Q: What does ML-r2SCAN give for SrLa$_2$Te$_4$ (C2/m, No. 12)?
A: The bulk modulus is 26.3 GPa.